These calculated values have been blurred a little, so none is exact.

If you need the ΔE (interstitial in Si0.75Ge0.25 interior minus main interface site) for an interstitial Li atom at the Si0.75Ge0.25-on-Si(110) interface (areal density 1.19 × 10¹⁴ cm⁻²) (remark: the alloy is an ordered stand-in), approximate HSE gives 0.0 eV.
Here the energy of an interstitial in bulk Si relative to the main interface site for nitrogen substituted for germanium or silicon at the interface of Si0.5Ge0.5 grown on Si(110) (areal density 1.19 × 10¹⁴ cm⁻²) (remark: another sort of site lies lower; the alloy is an ordered stand-in) is given by approximate r²SCAN as about -0.05 eV.
Here the energy for Ga-site substitution in the Al0.5Ga0.5As interior with respect to the main interfacial site for Fe substituting for Al or Ga at the Al0.5Ga0.5As/GaAs(001) interface (areal density 1.56 × 10¹⁴ cm⁻²) is given by approximate HSE as -0.02 eV.
The approximate r²SCAN functional places the energy for Ga-site substitution in the In0.25Ga0.75N interior with respect to the main interfacial site for Al substituting for Ga or In at the In0.25Ga0.75N/GaN(0001) interface (areal density 2.85 × 10¹⁴ cm⁻²) at about 0.0 eV.
